# Output of a DFT surrogate for known or invented materials

We ran an ML model of the study of adsorption in HSE06+D4 (starting from r²SCAN's structures) on SrHfS3(011) surface (Pnma, orthorhombic) and found that its S adsorption energy (HSE06+D4) is 0.11 eV.

When BaCa3Ga2Ag2Te8 (P21/m, monoclinic) is calculated with ML-HSE, the estimated band gap is 1.37 eV.